# Predictions of a model fitted to DFT (not simulated directly)

With ML-r2SCAN+D3, we obtain for a-GaGeSiSb (atomic ratio Ga:Ge:Si:Sb = 6:9:6:79) (remark: a learned potential made the glass) a formation energy E_f of -0.02 eV/atom.
With ML-DFT (r2SCAN), we obtain for a-Mg₂₀.₇Si₉.₁Ta₆.₄Al₃.₆O₆₀.₂ (remark: a learned potential made the glass) a formation energy E_f of -2.95 eV/atom.
Calculations on amorphous Si–Sb–S (22 at.% Si, 6 at.% Sb and 72 at.% S) with ML-r2SCAN+D3 (remark: a learned potential made the glass) yield a formation energy E_f of -0.44 eV/atom.
With ML-r2SCAN+D3, we obtain for a-GaGeSiS (atomic ratio Ga:Ge:Si:S = 5:52:3:40) (remark: a learned potential made the glass) a formation energy E_f of -0.16 eV/atom.
With ML-r2SCAN+D3, we obtain for amorphous As22Sb6Se72 (remark: a learned potential made the glass) a formation energy E_f of 0.00 eV/atom.
With ML-r2SCAN+D3, we obtain for amorphous Ga13Te5Se82 (remark: a learned potential made the glass) a formation energy E_f of -0.11 eV/atom.
Calculations on a-AsS (atomic ratio As:S = 42:58) with ML-r2SCAN+D3 (remark: a learned potential made the glass) yield a formation energy E_f of -0.06 eV/atom.
With ML-DFT (r2SCAN), we obtain for a-Si₃₃La₄.₉O₃₉.₁N₂₂.₉ (remark: a learned potential made the glass) a formation energy E_f of -2.25 eV/atom.